In8MnFe3Sc3AlO24 (Cc)
functional: ML-DFT-HSE06
predicted energy band gap: 2.55 eV

ordered Al$_{0.0625}$In$_{0.875}$Ga$_{0.0625}$As (P3m1)
functional: ML-DD-r2SCANH with spin-orbit coupling
predicted energy band gap: 0.50 eV

K$_2$SrPbO$_4$ (P2/m)
functional: ML-DD-r2SCANH with spin-orbit coupling
predicted energy band gap: 3.32 eV

Sr$_5$Ru$_4$MoO$_{15}$ (C2/m)
functional: ML-DFT-HSE06
predicted energy band gap: 0.00 eV

Hf11N15 (C2/m)
functional: ML-DFT-HSE06
predicted energy band gap: 0.00 eV

AgAlVO$_4$ (Imma)
functional: ML-DFT-HSE06
predicted energy band gap: 2.54 eV

SrLaAgO$_2$Te (C2/c)
functional: ML-DFT-HSE06
predicted energy band gap: 2.44 eV

Ta$_4$FeRuSe$_{12}$ (P$\bar{6}$m2)
functional: ML-DFT-HSE06
predicted energy band gap: 0.00 eV

Ag$_6$O(SO$_4$)$_2$ (Fm$\bar{3}$m)
functional: ML-DFT-HSE06
predicted energy band gap: 1.73 eV

NdAlInSnAsO$_7$ (P$\bar{1}$)
functional: ML-DFT-HSE06
remark: 4f levels left out
predicted energy band gap: 2.88 eV

Ti$_6$Fe$_9$Os$_4$Rh$_7$ (P6/mmm)
functional: ML-DFT-HSE06
predicted energy band gap: 0.00 eV

CsYCdTe$_3$ (Cmcm)
functional: ML-DFT-HSE06
predicted energy band gap: 2.23 eV

CaNb$_2$O$_4$ (Pbcn)
functional: ML-DFT-HSE06
predicted energy band gap: 2.17 eV

Rb$_{18}$HfHg$_4$Se$_{14}$ (C222)
functional: ML-DD-r2SCANH with spin-orbit coupling
predicted energy band gap: 2.45 eV

Zn$_2$In$_2$S$_5$ (P$\bar{3}$m1)
functional: ML-DD-RSH-CAM with spin-orbit coupling
predicted energy band gap: 1.77 eV

Mg4Sn3GeN8 (Pm)
functional: ML-DFT-HSE06
predicted energy band gap: 2.38 eV